Estimated by a model fitted to DFT

| Crystal | Method | Interfacial work of separation [J/m²] |
|---|---|---|
| rock-salt ThSe(100) covered by orthorhombic FeAl$_3$Si$_2$(001) | estimated r²SCAN+rVV10 | 2.2 |